(112)-oriented AgCr2O8Pa surface in No. 119, from the bulk band edges by ML-DFT (r2SCAN) => valence band maximum below the vacuum level 5.98 eV
Zn30.7In9.5Si5O54.9 glass by ML-r2SCAN+rVV10 (remark: a learned potential made the glass) => density 5.51 g cm⁻³
film of crystalline Mo3ZrC4 on amorphous Al2O3, with 2 O/nm² at the interface by ML-DFT (r2SCAN) (remark: a learned potential made the glass; this method failed a lab check) => Φm,eff 4.03 eV
(110)-oriented Co2GeV surface in No. 225 by ML-DFT (r2SCAN) => specific surface energy 1.99 J/m2
amorphous Ta56Nb32Zr12 oxide by ML-r2SCAN with HSE06's shift (remark: a learned potential made the glass; this method failed a lab check) => predicted Tauc optical gap 4.39 eV
MnSbSe4 in C2/m by ML-vdW-DF-cx => formation energy from the elements -0.29 eV/atom
As4La5Zn in No. 12 by ML-r2SCAN+rVV10 => ħω_p 2.08 eV
Yb2CdSe4 in Fd-3m, (100) surface by ML-DFT (r2SCAN) => WF 5.62 eV